About these data: all values are estimated by a machine-learned model of the named method and are neither calculated nor measured. Some random noise has been added.

At the ML-HSE06 level, the total complex binding energy (summed formation energies of the neutral constituents minus that of the neutral cluster) for a vacant site bordered by one Sn and two N in substitutional positions in germanium is about 3.7 eV.
With ML-HSE06, the interstitial detachment energy (cost of moving the added interstitial far from the cluster, all species neutral) for the complex formed when a single Na interstitial joins the Mg3V complex in silicon is about 2.0 eV.
Method: ML-HSE06; property: binding energy (energy released when two neutral defects form a neutral pair); structure: one Be atom in place of a host Si atom and O at a site normally held by Si side by side in silicon; value: 1.80 eV.
Using ML-HSE06, we find that the binding energy (neutral pair relative to its separate neutral parts, positive if bound) for one Ag atom in place of a host Si atom immediately neighbouring Co on the Si sublattice in SiGe (F-43m) is 0.0 eV.
Using ML-HSE06, we find that the capture energy (drop in energy on adding one neutral interstitial to the neutral cluster) for the complex formed when an interstitial vanadium atom joins a monovacancy with three Ga substituted in its first shell in Si (Fd-3m) is 2.1 eV.
Note that the ML-HSE06 pair binding strength (energy by which the neutral pair lies below its separate neutral constituents) for Ge containing the Sb-on-Ge substitution and Ru on the Ge sublattice as nearest neighbours is 1.25 eV.
Using ML-HSE06, we find that the attachment energy (one extra neutral interstitial joining a neutral cluster, positive if bound) for the defect in germanium made by adding a single O interstitial to a vacant site bordered by four Te in substitutional positions is 0.2 eV.
For the interstitial-to-cluster binding energy for the Ru_i defect trapped by a vacant site bordered by three Sb in substitutional positions in Si (Fd-3m) (remark: all defects neutral), the ML-HSE06 value is 2.0 eV.
The ML-HSE06 neutral complex binding energy for the S interstitial in the first coordination shell of Re substituting for Si in SiGe is about 1.4 eV.
With ML-HSE06, the defect-defect binding energy for the nearest-neighbour pair of substitutional Bi on the Si site and one W atom in place of a host Si atom in SiGe, ordered as zinc blende (the real alloy is random) (remark: all defects neutral) is 1.38 eV.
With exchange and correlation described by ML-HSE06, the complex binding energy (sum of the two neutral formation energies minus that of the neutral pair) for Fe on the Si sublattice and a single La atom replacing Si side by side in SiGe is 1.04 eV.
Estimated incremental interstitial binding energy for the defect in germanium made by adding an extra Pt atom between lattice sites to the MgV cluster (remark: all defects neutral) (ML-HSE06): 2.56 eV.
The entry for the first-neighbour pair formed by B on a host lattice site and Ba on the Si sublattice in Si records the ML-HSE06 neutral-pair binding energy as 1.19 eV.
The ML-HSE06 result for the neutral-interstitial binding energy of one Al atom in an interstitial position trapped by a cluster of one Ge substituted next to a vacancy in silicon is 6.50 eV.
If ML-HSE06 is used for the first-neighbour pair formed by interstitial Hf and the Cu_Si substitutional defect in silicon, the resulting binding energy (separated minus paired, all defects neutral) is 2.48 eV.
Here the pair binding strength (energy by which the neutral pair lies below its separate neutral constituents) for Zn on the Ge sublattice and one F atom in place of a host Ge atom in adjacent positions in the SiGe, ordered as zinc blende (the real alloy is random) lattice is given by ML-HSE06 as about 1.3 eV.
Result for substitutional W on the Si site and an interstitial Au atom side by side in SiGe (F-43m) (remark: all defects neutral), ML-HSE06 level, pairwise binding energy: about 2.6 eV.
